Estimates, from a fitted model

For each compound: ML-estimated band gap E_g [electron volts]; ML-estimated Vickers hardness [GPa]; ML-estimated modulus of rigidity [GPa]
Al0.61Ga0.39CuTe2: 1.61, 2.6, 25
La0.2Eu0.8H4C6N2O7: 2.94, 2.9, 12
Fe0.8Cd0.2Se: 1.13, 1.8, 17
P7Si4SrY (space group #186): 1.65, 7.0, 42
Eu(BiS2)2: 1.01, 1.3, 24
CsHf1.21W0.79O6: 3.51, 6.7, 54
LaOPS2: 3.27, 2.7, 23
Er(InSe2)3: 1.18, 2.0, 19
CsCuHfS3: 1.62, 2.5, 25
K0.4Na0.6NiVO4: 2.20, 5.5, 40
Ni0.96Mg0.04H2O2: 3.54, 3.5, 40
Ba3Nb2Se4.5Sb4.5: 0.93, 2.6, 22
Al0.15In0.85P: 1.75, 5.0, 35
Na2Te0.8NiCoO3.2: 1.60, 3.7, 28
Sn0.97Pb0.03Se: 0.81, 0.64, 19
Zn0.06Hg0.94Se: 0.51, 0.44, 15
Ga0.94Al0.06V2O4: 0.84, 12, 76
TeSe1.9C0.1: 1.31, 0.9, 11
Sr1.7Ba0.3Cu2HfS5: 1.81, 3.0, 33
Na2ReH9 (space group P-62m): 5.42, 1.3, 13
Ga2GeMgS6: 3.29, 4.4, 22
NdAlS3: 2.70, 3.7, 41
Be2Ga2S5: 3.65, 4.5, 35
Si0.56C0.44: 2.48, 26, 170